Machine-learning estimates, not calculations

compound & space group & case & method & remark & result \\
\hline
corundum (aluminium oxide) & - & (V$_{O}$ + As$_{Al}$) complex & surrogate HSE06 & shallow levels aren't counted & (-2/-3) triple acceptor level above the valence band 7.48 eV \\
monoclinic HfO2 & P21/c & B on Hf's site next to interstitial Cu & ML-estimated HSE06 & shallow levels aren't counted & (+2/+1) double donor level above the valence band 0.88 eV \\